Predictions of a model fitted to DFT for materials that may not exist

With ML-r²SCAN, we obtain for SrZn2Si2O7·H2O (Aea2) an optical dielectric constant of 2.79.
Calculations on CsRb2ScTe3 (C2/m) with ML-HSEsol yield an optical dielectric constant of 3.77.